Estimates for ideal, clean interfaces

rhombohedral Bi(0001)/cubic ZnAl2O4(100) / ML-predicted r²SCAN+rVV10 (remark: this method failed a lab check: work of separation) / ideal work of separation (W_sep) 0.74 J m⁻²
fluorite-type DyH2(110)/monoclinic SrBi2O4(100) / ML-predicted r²SCAN+rVV10 (remark: this method failed a lab check: work of separation) / ideal work of separation (W_sep) 0.72 J m⁻²
D03 LaMg3(110)/fcc Au(100) / ML-predicted r²SCAN+rVV10 / ideal work of separation (W_sep) 3.1 J m⁻²
Pna21 ZnSiN2(100) on Cmc21 Rb2S3(110) / ML-predicted r²SCAN+rVV10 / ideal work of separation (W_sep) 0.61 J m⁻²
Tl(0001) deposited on IrO2(101) / ML-predicted r²SCAN+rVV10 (remark: this method has passed no lab check, and failed one on pairs that react) / separation work 1.47 J m⁻²
CsCl-type YbIn(111)/zircon-type NbBO4(110) / ML-predicted r²SCAN+rVV10 (remark: this method failed a lab check: work of separation) / ideal work of separation (W_sep) 1.67 J m⁻²
rhombohedral SnSb2Te4(0001)/perovskite LaRhO3(110) / ML-predicted r²SCAN+rVV10 / ideal work of separation (W_sep) 0.78 J m⁻²
C2/m Ni3Sn4(001) on P4/mmm MnPd(001) / ML-predicted r²SCAN+rVV10 / ideal work of separation (W_sep) 3.53 J m⁻²
Ni(111) deposited on Li-terminated LiAlO2(101) / ML-predicted r²SCAN+rVV10 (remark: this method failed a lab check: a work of adhesion's change between two substrates) / separation work 0.82 J m⁻²
orthorhombic Cu2GeTe3(101)/hexagonal SrAgP(0001) / ML-predicted r²SCAN+rVV10 (remark: this method failed a lab check: work of separation) / ideal work of separation (W_sep) 1.03 J m⁻²
tetragonal CoPt(101)/cubic AcH2(111) / ML-predicted r²SCAN+rVV10 / ideal work of separation (W_sep) 2.6 J m⁻²
orthorhombic Cu3Ge(100)/cubic Rb2O(110) / ML-predicted r²SCAN+rVV10 (remark: this method failed a lab check: work of separation) / ideal work of separation (W_sep) 1 J m⁻²
L12 ThRh3(110)/tetragonal LaCuOS(102) / ML-predicted r²SCAN+rVV10 (remark: this method failed a lab check: work of separation) / ideal work of separation (W_sep) 1.95 J m⁻²
Cmcm Nb2B3(010) on Pnma Ni2Si(101) / ML-predicted r²SCAN+rVV10 / ideal work of separation (W_sep) 4.4 J m⁻²
NaCl-type NdS(100)/L21 Co2FeAl(111) / ML-predicted r²SCAN+rVV10 / ideal work of separation (W_sep) 2.15 J m⁻²
hexagonal NdGa2(10-12)/cubic AlSb(110) / ML-predicted r²SCAN+rVV10 (remark: this method failed a lab check: work of separation) / ideal work of separation (W_sep) 1.51 J m⁻²
hexagonal Pt2Ge(10-11)/rhombohedral SrZrN2(10-14) / ML-predicted r²SCAN+rVV10 (remark: this method failed a lab check: work of separation) / ideal work of separation (W_sep) 2.04 J m⁻²
orthorhombic SrZnO2(001)/rhombohedral Ba2NF(0001) / ML-predicted r²SCAN+rVV10 / ideal work of separation (W_sep) 1.34 J m⁻²
fcc Cu(111)/zinc-blende ZnTe(111)B / ML-predicted r²SCAN+rVV10 (remark: this method failed a lab check: work of separation) / ideal work of separation (W_sep) 1.04 J m⁻²
α-V3S(110)/bcc Mo(100) / ML-predicted r²SCAN+rVV10 / ideal work of separation (W_sep) 5.35 J m⁻²
trigonal PtSe2(0001)/thortveitite-type Lu2Si2O7(110) / ML-predicted r²SCAN+rVV10 (remark: this method failed a lab check: work of separation) / ideal work of separation (W_sep) 0.41 J m⁻²
cubic Ir(111)/hexagonal Mg(10-11) / ML-predicted r²SCAN+rVV10 / ideal work of separation (W_sep) 3.68 J m⁻²
cubic ScAl3(100)/rhombohedral PdCoO2(01-15) / ML-predicted r²SCAN+rVV10 / ideal work of separation (W_sep) 3.86 J m⁻²
CsCl-type NdHg(100)/rhombohedral BaSiF6(11-20) / ML-predicted r²SCAN+rVV10 (remark: this method failed a lab check: work of separation) / ideal work of separation (W_sep) 0.71 J m⁻²
P6/mmm NbB2(0001) on I4/mmm WSi2(001) / ML-predicted r²SCAN+rVV10 / ideal work of separation (W_sep) 4.88 J m⁻²
cubic HfW2(100)/fcc Pt(111) / ML-predicted r²SCAN+rVV10 / ideal work of separation (W_sep) 6.35 J m⁻²
bcc V(100)/orthorhombic Ca2Ge(100) / ML-predicted r²SCAN+rVV10 (remark: this method failed a lab check: work of separation) / ideal work of separation (W_sep) 1.58 J m⁻²
Re(0001) deposited on B-terminated MoB2(0001) / ML-predicted r²SCAN+rVV10 (remark: this method has passed no lab check, and failed one on pairs that react) / separation work 4.55 J m⁻²
tetragonal CsN3(100)/rhombohedral NaLuS2(0001) / ML-predicted r²SCAN+rVV10 / ideal work of separation (W_sep) 0.6 J m⁻²
rhombohedral NiS(10-11)/tetragonal CuAl2(101) / ML-predicted r²SCAN+rVV10 / ideal work of separation (W_sep) 1.98 J m⁻²
fcc Cu(111)/L12 NbIr3(110) / ML-predicted r²SCAN+rVV10 / ideal work of separation (W_sep) 3.98 J m⁻²
P213 PtAl(111) on I41/amd Sn(110) / ML-predicted r²SCAN+rVV10 / ideal work of separation (W_sep) 2.42 J m⁻²